At the ML-r²SCAN+rVV10 level, Zn16O3S13 (P-4m2) shows a net magnetic moment μ of 0.000 Bohr magnetons per atom.